Formula & Space group & Method & Resistivity at 300 K [μΩ cm] \\
\hline
Li$_2$CuRh$_3$S$_3$ & R$\bar{3}$m & ML-DFT-r2SCAN & 64 \\
ThFe$_3$Al$_2$ & P6/mmm & ML-PBEsol + SOC & 55 \\
Sr2Ni5Si4 & R-3c & ML-DFT-r2SCAN & 47 \\
Sr$_5$Tb$_5$Si$_5$Ag$_4$Ge$_5$H$_6$ & P6$_3$mc & ML-DFT-r2SCAN & 75 \\
Pd$_5$SnP & P4/mmm & ML-DFT-r2SCAN & 20.4 \\
Sc5AsS5 & C2/m & ML-DFT-r2SCAN & 24.5 \\
Tl$_4$Au$_2$N & Fd$\bar{3}$m & ML-DFT-PBEsol & 76 \\
La$_5$In$_5$Ir$_2$ & P6$_3$mc & ML-DFT-r2SCAN & 172 \\
Mg$_2$PdCu & P4/mmm & ML-DFT-r2SCAN & 5.1 \\
CaPd$_4$Si$_{12}$ & Im$\bar{3}$ & ML-DFT-r2SCAN & 74 \\
Y$_4$TiAl$_5$BiPt$_2$ & P2$_1$/m & ML-PBEsol + SOC & 79 \\
AlCrMoN$_5$ & P$\bar{4}$2$_1$m & ML-DFT-r2SCAN & 50 \\
Ti10Ir2C9O3 & Cmcm & ML-DFT-r2SCAN & 68 \\
Tm5Bi3Sb2Au10 & Fm-3m & ML-DFT-r2SCAN & 54 \\
BaTa$_2$Al$_3$Ni$_2$Pd$_4$ & P1 & ML-DFT-r2SCAN & 71 \\
NbP$_2$ & Fddd & ML-DFT-r2SCAN & 45.2 \\
ErBa$_{12}$ & Cmcm & ML-DFT-r2SCAN & 77 \\
Sr3AgN & Pm-3m, No. 221 & ML-DFT-PBEsol & 42.6 \\
TiAl$_6$VZn$_2$Rh$_2$ & P4mm & ML-DFT-r2SCAN & 25.6 \\
MgInS$_2$ & Fd$\bar{3}$m & ML-DFT-PBEsol & 68 \\
V2SiSe5 & P-1 & ML-DFT-PBEsol & 150 \\
AgCuHgGaS$_4$ & I$\bar{4}$ & ML-DFT-r2SCAN & 72 \\
HfNb$_3$AlNiPt$_2$ & F$\bar{4}$3m & ML-DFT-r2SCAN & 112 \\
Lu$_{20}$Te$_7$Au$_8$Se & Cmce & ML-PBEsol + SOC & 128 \\